None of the values below was calculated or measured; each is a machine-learned estimate of what the named method would yield. Some random noise has been added.

Result for Ni(001) bonded to LiGaO$_{2}$(010) (β-NaFeO2 type) with 7.5e14 H atoms per square centimetre in between (remark: not checked against measurements), ML-estimated DFT (r2SCAN) level, relaxed work of adhesion: 1.2 J m-2.
For the work of separation of an interface holding 10.2 atoms/nm² of O between Mg(0001) and LiF(110) (rock salt type) (remark: not checked against measurements), ML-estimated DFT (r2SCAN) yields about 1.06 J m-2.
ML-estimated DFT (r2SCAN) interfacial work of separation (both surfaces relaxed, impurity retained by the one that binds it more strongly) for a layer of Cu$_{3}$Au(111) on a substrate of CaF$_{2}$(111) (fluorite type) with B at a dose of 1.1e15 cm^-2 sandwiched between them (remark: not checked against measurements): about 0.13 J m-2.
In the ML-estimated r²SCAN+rVV10 description of Au(001) on AlF$_{3}$(01-12) (rhombohedral trifluoride type) with C at 6.7 atoms per nm² trapped beneath the film (remark: this method failed a lab check: a work of adhesion's change between two substrates), the interfacial work of separation (both surfaces relaxed, impurity retained by the one that binds it more strongly) is 0.51 J m-2.
Entry for an interface holding H at a coverage of 3/4 ML between Os(0001) and B-terminated NbB$_{2}$(0001) (aluminium diboride type) (remark: this method has passed no lab check, and failed one on pairs that react): ML-estimated r²SCAN+rVV10 work of separation after relaxation = 1.64 J m-2.
Within ML-estimated DFT (r2SCAN), the relaxed work of adhesion for the Sb(0001)/Pd$_{2}$Si(11-21) (Fe2P type) interface after the addition of 11.3 S atoms per square nanometre (remark: not checked against measurements) comes to about 0.18 J m-2.
ML-estimated DFT (r2SCAN) puts the separation energy per unit area (after relaxation, impurity kept on the side that minimizes the energy) for AgMg(110) bonded to Mg-terminated MgB$_{2}$(0001) (aluminium diboride type) with an amount of S equivalent to 1/2 ML in between (remark: not checked against measurements) at 1.2 J m-2.
For TiAl(101) on TaB(111) (CrB type) with a sheet density of 4.3e14 S atoms per cm² between them (remark: not checked against measurements), the ML-estimated DFT (r2SCAN) work of separation is 1.7 J m-2.
With the ML-estimated r²SCAN+rVV10 functional, the relaxed separation work (lower of the values for leaving the impurity on the film or on the substrate) for Au(111) on PdSi(111) (MnP type) with Cl at 6.0 atoms per nm² between them (remark: this method has passed no lab check, and failed one on pairs that react) works out to 0.3 J m-2.
The ML-estimated DFT (r2SCAN) relaxed adhesion energy (work per area to split the interface, minimized over which surface keeps the impurity) for an interface holding 1.78 ML of S between Sb(0001) and Ta-terminated Ta$_{2}$N(0001) (ε-Fe2N type) (remark: not checked against measurements) is 0.0 J m-2.
